All values below are estimates from a machine-learned model of what the named method would give, not calculations or measurements. Some random noise has been added.

In this work, the association energy (energy released on pairing, with all species neutral) for C at a site normally held by Te adjacent to one N atom in place of a host Mo atom in 1L MoTe2 at the ML-predicted HSE06 level is 1.47 eV.
The ML-predicted HSE06 E_b for neutral defects (energy cost of separating the pair) for S on the O site neighboring an interstitial Al atom in wurtzite zinc(II) oxide is -0.6 eV.
The entry for Zn replacing B neighboring an As monovacancy in cubic boron arsenide records the ML-predicted HSE06 binding energy (positive if they attract) (between neutral defects) as 2.5 eV.
Turning to C on O's site next to Si on O's site in cubic Sc2O3 (Ia-3), the ML-predicted HSE06 binding energy (energy cost of separating the pair) for neutral defects amounts to 3.5 eV.
For a Br–N defect pair (Br$_\text{F}$–N$_\text{F}$) in CaF$_2$ (Fm$\bar{3}$m, #225), the binding energy (isolated defects minus complex) for neutral pair from neutral constituents expected from ML-predicted HSE06 is 0.90 eV.
The ML-predicted HSE06 functional places the association energy (neutral pair from neutral constituents, positive means attraction) for a defect pair of an interstitial Fe atom and an interstitial Cr atom in zinc-blende silicon carbide at 2.48 eV.
This section concerns the gold-titanium pair (Au_La–Ti_i) in hexagonal La2O3, whose association energy (neutral defects, energy cost of separating the pair) in ML-predicted HSE06 is about 6.0 eV.
